Estimates, from a fitted model

For each compound: ML-estimated phonon thermal conductivity [W/(m K)]; ML-estimated Debye temperature θ_D [K]; ML-estimated volume per atom [Å³]
Lu4Cd2Si3Ge3Se17: 1.03 206 24.8
Na2HgSnTe4: 0.331 132 31.3
BaSnS3: 2.06 269 24.7
CdSnTe2: 0.69 167 30.4
Sr7Dy2Sn5: 1.22 208 35.1
Zn(BeAs)2: 6.8 393 15.70
RbSe: 0.66 150 39.7
MnSb2Te: 1.26 180 27.3